Estimates, from a fitted model

ML-estimated band gap [electronvolts]
Sn3MnLi2S6Se2 is 1.4
NiCaGeS4 is 1.8
Li2Cu6Si4B6O13 is 3.2
Ca0.01Ba1.99YGaTe5 is 1.1
Cs2La0.6AgBi0.4Br6 is 2.6
Li0.5GePb1.75S2.8Se1.2 is 1.7
Ag2Ga4Te7 is 1.2
Zr4CaP6O24 is 5.8
Fe2KTeBr3Cl is 1.7
Sr0.8Mn0.2SnN2 is 1.7
CuNiO2 is 1.7
AgLaCaS3 is 2.7
Ba1.6Ca2.4OBr6 is 5.9
AlPS0.95O0.05Se3 is 2.5
Cu2CeBrO4 is 1.6
Na3MoBr0.03Cl0.97O4 (P4/nmm) is 4.7
CsRb0.94K0.06P2Se8 is 2.3
Cs2GaAgBr5.25I0.75 (Fm-3m, No. 225) is 2.6
Cs2SiZnS4 is 4.2
Pb9Hg6Nd4Se3O18 is 1.9
Rb1.9N0.1H0.48TeCl6 is 2.6
KNdTe4O10 is 3.6
La0.98Y0.02In3S6 is 1.2
ZnCsCFO3 is 6.1
CdI1.8Br0.2 is 3.4
Yb2Zn0.06Cd0.94Se4 is 1.8
S2O is 3.0
GdAl3B4S12 is 3.3
Hg3Rb2P4Se10 is 2.1
Nb0.9Ta0.1BiO4 is 3.1
Cs2TbCu3Te4 is 1.3
Cs2SnBr0.62Cl5.38 is 4.2